Estimated by a model fitted to DFT

4H-SiC [P63mc], Fe on C's site next to interstitial H | ML-predicted HSE06 | binding energy (positive if they attract) (Fe_C(+1) + H_i(+1) → Fe_C–H_i(+2)) 0.42 eV
theta-Al2O3, (Cu_i + N_O) complex | ML-HSE06 | binding energy (positive if they attract) (between neutral defects) 4.87 eV
rhombohedral LaAlO3 [R-3c, no. 167], (K_i + Mn_La) complex | surrogate HSE06 | binding energy (positive if they attract) (Mn_La(-2) + K_i(+1) → Mn_La–K_i(-1)) 0.96 eV
monoclinic HfO2 [P21/c], Li on Hf's site next to Mo on Hf's site | surrogate HSE06 (remark: shallow levels aren't counted) | transition level above valence band (-2/-3) 4.02 eV
β-Ga2O3 [C2/m, no. 12], (Sb_Ga + Mg_Ga) complex | ML-HSE06 | binding energy (positive if they attract) (Mg_Ga(-1) + Sb_Ga(0) → Mg_Ga–Sb_Ga(-1)) 0.1 eV
Si, (Li_i + I_Si) complex | ML-estimated HSE06 | binding energy (positive if they attract) (Fermi level at the valence band's top) -0.97 eV
monoclinic HfZrO4 [Pc, no. 7], (Fe_i + Vac_O) complex, long-range-ordered alloy | ML-estimated HSE06 | binding energy (positive if they attract) (v_O(+2) + Fe_i(+3) → v_O–Fe_i(+5)) -0.49 eV
orthorhombic Si2N2O [Cmc21, no. 36], (Zn_Si + In_Si) complex | estimated HSE06 | binding energy (positive if they attract) (between neutral defects) 0.68 eV
zinc-blende SiGe [F-43m], Sb on Si's site next to Se on Si's site, an ordered alloy | estimated HSE06 (remark: shallow levels aren't counted) | transition level below conduction band (+1/0) 0.03 eV
CaF2 [Fm-3m], Br on F's site next to P on F's site | ML-HSE06 | binding energy (positive if they attract) (Br_F(0) + P_F(-2) → Br_F–P_F(-2)) 0.95 eV
monoclinic InGaZnO4 [P2/m, no. 10], (K_i + Si_In) complex, long-range-ordered alloy | surrogate HSE06 | binding energy (positive if they attract) (Fermi level at mid-gap) -0.05 eV
wurtzite GaN [P63mc], C on N's site next to Na on Ga's site | ML-estimated HSE06 (remark: shallow levels aren't counted) | transition level above valence band (+1/-1) 1.33 eV
wurtzite AlN [P63mc], Fe on Al's site next to interstitial H | ML-estimated HSE06 | binding energy (positive if they attract) (Fe_Al(0) + H_i(+1) → Fe_Al–H_i(+1)) 0.27 eV
monoclinic ZrO2 [P21/c, no. 14], (Fe_i + Ga_Zr) complex | surrogate HSE06 | binding energy (positive if they attract) (Ga_Zr(-1) + Fe_i(-2) → Ga_Zr–Fe_i(-3)) 0.53 eV
romarchite (SnO), (Be_i + Br_O) complex | estimated HSE06 | binding energy (positive if they attract) (Fermi level at the conduction band's bottom) -0.4 eV
GaAs, (Li_Ga + Li_Ga) complex | ML-predicted HSE06 | binding energy (positive if they attract) (Fermi level at mid-gap) -0.6 eV